Al10Pd2C7 (Pm) by ML-DFT (r2SCAN) -> N(E_F) 0.13 per eV per atom